Machine-learning estimates, not calculations

We ran ML-estimated r²SCAN+rVV10 on orthorhombic Ni₂Si(001)/pyrochlore Bi₂Ir₂O₇(110) and found that its W_sep is 3.3 J m-2.
We ran ML-estimated r²SCAN+rVV10 on TaN(101̄1) [P6̄2m]/monoclinic Ni₃Sn₄(201̄) and found that its W_sep is 2.2 J m-2.
We ran ML-estimated r²SCAN+rVV10 on trigonal SrMg₂Sb₂(0001)/cubic CuI(110) and found that its W_sep is 0.5 J m-2.
We ran ML-estimated r²SCAN+rVV10 on monoclinic MoO₂(101̄)/hexagonal Ti₃Se₄(101̄0) and found that its W_sep is 1.8 J m-2.
When fcc Cu(100)/cubic SnTe(110) is calculated with ML-estimated r²SCAN+rVV10 (remark: this method failed a lab check: work of separation), the W_sep is 1.5 J m-2.
When I41md TaP(001) on Fd-3m ScNi2(111) is calculated with ML-estimated r²SCAN+rVV10, the W_sep is 4.8 J m-2.
We ran ML-estimated r²SCAN+rVV10 on orthorhombic ZrPtGe(100)/rhombohedral Ba₃Nb₂O₈(011̄2) (remark: this method failed a lab check: work of separation) and found that its W_sep is 1.6 J m-2.
When P63/mmc ScTe(10-10) on Cmcm HfTe5(010) is calculated with ML-estimated r²SCAN+rVV10, the W_sep is 0.5 J m-2.